## In0.3125Al0.375Ga0.3125N/In0.0625Al0.6875Ga0.25N heterostructure, (0001) orientation, at the in-plane lattice constant of AlN
ML-HSE06 with spin–orbit coupling results
remark: this method failed a lab check
hole barrier from the first layer into the second: 0.62 eV

## In0.3125Al0.25Ga0.4375As0.25P0.75/In0.5Ga0.5As heterostructure, (001) orientation, at the in-plane lattice constant of GaAs
ML-HSE06 with spin–orbit coupling results
remark: this method failed a lab check
hole barrier from the first layer into the second: -0.62 eV

## Si/AlAs0.75Sb0.25 on Si0.59375Ge0.40625(001)
ML-HSE06 with spin–orbit coupling results
remark: this method failed a lab check
hole barrier from the first layer into the second: -0.26 eV

## CdS0.75Te0.25/GaAs on In0.375Ga0.625As(001)
ML-HSE06 with spin–orbit coupling results
remark: this method failed a lab check
hole barrier from the first layer into the second: -0.69 eV

## In0.1875Al0.8125Sb/In0.625Ga0.375As heterostructure, (001) orientation, at the in-plane lattice constant of InAs
ML-HSE06 with spin–orbit coupling results
remark: this method failed a lab check
hole barrier from the first layer into the second: 0.24 eV

## Si0.1875Ge0.8125/Si0.46875Ge0.53125 heterostructure, (001) orientation, at the in-plane lattice constant of AlAs
ML-HSE06 with spin–orbit coupling results
remark: this method failed a lab check
hole barrier from the first layer into the second: 0.18 eV

## Si0.09375Ge0.90625/Si0.65625Ge0.34375 heterostructure, (001) orientation, at the in-plane lattice constant of Ge
ML-HSE06 with spin–orbit coupling results
remark: this method failed a lab check
hole barrier from the first layer into the second: 0.30 eV

## GaAs0.5Sb0.5/In0.25Al0.75As heterostructure, (110) orientation, at the in-plane lattice constant of InP
ML-HSE06 with spin–orbit coupling results
remark: this method failed a lab check
hole barrier from the first layer into the second: 0.73 eV

## Zn0.1875Mg0.8125Te/Zn0.1875Cd0.8125Te on Cd0.5625Mg0.4375Te(001)
ML-HSE06 with spin–orbit coupling results
remark: this method failed a lab check
hole barrier from the first layer into the second: -0.53 eV

## Al0.5625Ga0.4375As0.75P0.25/Si0.03125Ge0.96875 heterostructure, (110) orientation, at the in-plane lattice constant of GaAs
ML-HSE06 with spin–orbit coupling results
remark: this method failed a lab check
hole barrier from the first layer into the second: -1.04 eV

## In0.1875Al0.125Ga0.6875As/GaP heterostructure, (001) orientation, at the in-plane lattice constant of AlSb
ML-HSE06 with spin–orbit coupling results
remark: this method failed a lab check
hole barrier from the first layer into the second: 0.06 eV

## Cd0.3125Mg0.6875Te/Cd0.3125Mg0.6875S0.1875Te0.8125 on ZnTe(001)
ML-HSE06 with spin–orbit coupling results
remark: this method failed a lab check
hole barrier from the first layer into the second: 0.13 eV

## CdS0.75Te0.25/GaAs heterostructure, (001) orientation, at the in-plane lattice constant of InP
ML-HSE06 with spin–orbit coupling results
remark: this method failed a lab check
hole barrier from the first layer into the second: -0.76 eV

## Al0.75Ga0.25Sb/In0.5625Ga0.4375As0.75Sb0.25 heterostructure, (110) orientation, at the in-plane lattice constant of GaSb
ML-HSE06 with spin–orbit coupling results
remark: this method failed a lab check
hole barrier from the first layer into the second: 0.05 eV

## AlSb/In0.1875Al0.8125As0.1875Sb0.8125 heterostructure, (001) orientation, at the in-plane lattice constant of AlAs0.375Sb0.625
ML-HSE06 with spin–orbit coupling results
remark: this method failed a lab check
hole barrier from the first layer into the second: 0.00 eV

## In0.1875Al0.625Ga0.1875As0.25Sb0.75/InAs0.9375Sb0.0625 heterostructure, (001) orientation, at the in-plane lattice constant of InP0.9375Sb0.0625
ML-HSE06 with spin–orbit coupling results
remark: this method failed a lab check
hole barrier from the first layer into the second: 0.23 eV

## InP0.875Sb0.125/In0.125Al0.75Ga0.125As heterostructure, (001) orientation, at the in-plane lattice constant of InAs
ML-HSE06 with spin–orbit coupling results
remark: this method failed a lab check
hole barrier from the first layer into the second: 0.01 eV

## GaAs0.4375P0.5625/Al0.5Ga0.5As heterostructure, (001) orientation, at the in-plane lattice constant of Al0.375Ga0.625P
ML-HSE06 with spin–orbit coupling results
remark: this method failed a lab check
hole barrier from the first layer into the second: -0.07 eV

## GaAs0.375Sb0.625/AlSb on In0.375Al0.625As(001)
ML-HSE06 with spin–orbit coupling results
remark: this method failed a lab check
hole barrier from the first layer into the second: 0.11 eV

## In0.1875Al0.8125P/Al0.625Ga0.375As heterostructure, (001) orientation, at the in-plane lattice constant of GaAs
ML-HSE06 with spin–orbit coupling results
remark: this method failed a lab check
hole barrier from the first layer into the second: -0.51 eV

## Si0.28125Ge0.71875/In0.625Al0.375P heterostructure, (001) orientation, at the in-plane lattice constant of Ge
ML-HSE06 with spin–orbit coupling results
remark: this method failed a lab check
hole barrier from the first layer into the second: 0.95 eV

## Al0.75Ga0.25P/In0.625Ga0.375As heterostructure, (001) orientation, at the in-plane lattice constant of InP
ML-HSE06 with spin–orbit coupling results
remark: this method failed a lab check
hole barrier from the first layer into the second: -0.49 eV

## In0.375Al0.375Ga0.25As0.8125P0.1875/In0.5Al0.5As0.875Sb0.125 heterostructure, (001) orientation, at the in-plane lattice constant of GaAs
ML-HSE06 with spin–orbit coupling results
remark: this method failed a lab check
hole barrier from the first layer into the second: -0.31 eV

## Si0.09375Ge0.90625/GaAs0.4375P0.4375Sb0.125 heterostructure, (001) orientation, at the in-plane lattice constant of GaAs
ML-HSE06 with spin–orbit coupling results
remark: this method failed a lab check
hole barrier from the first layer into the second: 0.48 eV